Predictions of a model fitted to DFT for real and hypothetical materials (not first-principles results).

Crystal  Space group  Case  Theory  Result
Cs(H2PoO3)(HPoO3)  P1  -  ML-r²SCAN  r2SCAN electronic dielectric constant 3.7
Mg7Rh6  R-3m  (10-14) surface  ML-r²SCAN  workfunction 3.8 eV